Ti2V2SiC3 (P63/mmc), (10-11) surface by ML-r2SCAN meta-GGA → surface energy 2.29 J/m²